Q: What does ML-DFT-r2SCAN give for Ca$_{6}$Ag$_{2}$Zn (Pbam, #55)?
A: The enthalpy of formation is -0.17 eV atom⁻¹.

Q: What does ML-DFT-r2SCAN give for YV$_{2}$GaCu (P4/mmm, #123)?
A: The unscreened plasma frequency is 2.25 eV.

Task: estimate the ML-r2SCAN+rVV10 result for non-crystalline Si$_{0.58}$Al$_{0.42}$O$_{0.716}$N$_{0.716}$ (remark: a learned potential made the glass).
Answer: mass density 2.94 g cm⁻³

Task: estimate the ML-r2SCAN+rVV10 result for BeGa$_{2}$SiN$_{4}$ (I$\bar{4}$2m, #121).
Answer: rigidity modulus 142 GPa

Q: What does ML-r2SCAN+rVV10 give for a (010)-oriented surface of Ni$_{9}$GeSb$_{4}$AsPt$_{9}$ (Amm2, #38)?
A: The surface energy is 1.14 J/m2.

Q: What does ML-DFT-r2SCAN give for CaVTeO$_{6}$ (P$\bar{3}$1c, #163)?
A: The effective hole mass is 8.7 m₀.

Q: What does ML-r2SCAN+rVV10 with HSE06 band edges give for an AgMg(110) coating on zirconia(110) (polar orthorhombic hafnia type)?
A: The n-type Schottky barrier is 1.37 eV.

Task: estimate the ML-r2SCAN, quasi-harmonic to first order result for TiGe$_{3}$O$_{8}$ (R$\bar{3}$, #148).
Answer: r2SCAN-calculated average linear thermal expansivity at T = 300 K 5.9 10⁻⁶/K

Task: estimate the ML model of a dielectric-dependent hybrid + spin-orbit coupling result for the PbZr$_{x}$Ti$_{1-x}$O$_{3}$ (x = 0.25)–LaAl$_{x}$Y$_{1-x}$O$_{3}$ (x = 0.25) heterointerface, (001) orientation, at the in-plane lattice constant of PrScO$_{3}$ (remark: this method failed a lab check).
Answer: conduction band offset (second layer relative to the first layer) 3.33 eV

Task: estimate the ML-DFT-r2SCAN result for Zr$_{6}$C$_{5}$Sb$_{2}$ (P$\bar{3}$m1, #164).
Answer: predicted bandgap energy 0.00 eV

Task: estimate the ML-DFT-r2SCAN result for non-crystalline B$_{0.42}$Ca$_{0.37}$La$_{0.21}$O$_{1.074}$N$_{0.161}$ (remark: a learned potential made the glass).
Answer: low-frequency dielectric constant 13.3

Task: estimate the ML-r2SCAN+rVV10 result for I41/amd ZrSiO4(110) on F-43m AlSb(110) (remark: this method failed a lab check).
Answer: separation work 0.76 J/m2

Q: What does ML-DFT-HSE06 give for Pb$_{2}$Zn$_{3}$ (C2/c, #15)?
A: The predicted bandgap energy is 0.00 eV.

Task: estimate the ML-DFT-r2SCAN result for the dilute limit of Fe doping in elemental rhodium (Rh) (P6$_{3}$/mmc, #194).
Answer: enthalpy of dissolution of the solute from its elemental form -0.44 eV

Q: What does ML-r2SCAN+rVV10 give for ML antimony telluride contacted by zirconium silicon selenide?
A: The unrelaxed work of adhesion is 0.31 J/m2.

Q: What does ML-r2SCAN+rVV10 with HSE06 band edges give for a tin(100) coating on orthorhombic perovskite-type calcium zirconate (001)?
A: The n-type Schottky barrier is 1.69 eV.

Task: estimate the ML-DFT-r2SCAN result for a-Co$_{60}$Si$_{21}$Fe$_{19}$ (remark: a learned potential made the glass).
Answer: formation energy per atom -0.10 eV atom⁻¹

Q: What does ML-DFT-r2SCAN give for Ca2TaTe4 (C2/m)?
A: The enthalpy of formation is -1.15 eV atom⁻¹.

Q: What does ML-DFT-PBEsol give for the (103) surface of PdHgSb (I4/mmm)?
A: The work function φ is 4.53 eV.

Q: What does ML-r2SCAN+D3 give for non-crystalline As$_{45}$Ga$_{5}$Se$_{43}$Te$_{7}$ (remark: a learned potential made the glass)?
A: The predicted band gap excluding tail states is 1.48 eV.

Task: estimate the ML-DFT-HSE06 result for non-crystalline As$_{34}$Ge$_{33}$Sb$_{33}$ (remark: a learned potential made the glass).
Answer: predicted band gap excluding tail states 1.40 eV

Task: estimate the ML-DFT-HSE06 result for a bromine dopant on a selenium site ($\mathrm{Br_{Se}}$) in tungsten(IV) selenide (WSe$_{2}$) (P6$_{3}$/mmc, #194) (remark: further charges may be stable).
Answer: transition level ε(+/0) measured from the VBM 1.22 eV

Task: estimate the ML-r2SCAN with HSE06 band edges result for a phosphorus dopant on a sulfur site ($\mathrm{P_{S}}$) in stannite Cu$_{2}$HgSnS$_{4}$ (remark: further charges may be stable).
Answer: transition level ε(0/−) measured from the VBM 0.22 eV

Task: estimate the ML-r2SCAN on a learned potential's paths result for O migration by the vacancy mechanism in SrCaMn2O6 (Pmc21) (charge: -2, path: the easiest).
Answer: migration energy barrier 0.92 eV

Task: estimate the ML-DFT-r2SCAN result for Ca$_{6}$Mg$_{8}$Si$_{3}$Ge$_{3}$ (Cmc2$_{1}$, #36).
Answer: unscreened plasma frequency 1.39 eV

Task: estimate the ML-r2SCAN+rVV10 result for the (111) surface of YSi (Cmcm).
Answer: surface energy 1.32 J/m2

Q: What does an ML model of a dielectric-dependent hybrid + spin-orbit coupling give for the barium titanate–lead metastannate heterointerface, (001) orientation, at the in-plane lattice constant of NaNbO$_{3}$ (remark: this method failed a lab check)?
A: The valence band offset (first layer relative to the second layer) is -0.25 eV.

Q: What does ML-r2SCAN+rVV10 give for a (101)-oriented surface of La$_{5}$Si$_{3}$N (Pnma, #62)?
A: The surface energy is 1.01 J/m2.

Q: What does ML-r2SCAN+rVV10 give for a (113)-oriented surface of Cu$_{6}$TaNbSe$_{8}$ (P$\bar{4}$m2, #115)?
A: The surface energy is 0.71 J/m2.

Task: estimate the ML-DFT-r2SCAN result for LaRh$_{2}$Ir$_{3}$ (P6/mmm, #191).
Answer: rigidity modulus 93 GPa

Task: estimate the ML-DFT-r2SCAN result for Ba$_{2}$AgIn$_{3}$Al$_{4}$ (P$\bar{4}$m2, #115).
Answer: unscreened plasma frequency 3.65 eV

Q: What does ML-DFT-r2SCAN give for ZrIr$_{3}$B$_{8}$ (P6$_{3}$/mmc, #194)?
A: The resistivity ρ at 300 K is 23.4 μΩ·cm.